## V2Ni9As (P4/mmm)
ML-r²SCAN results
estimated bandgap energy: 0.00 eV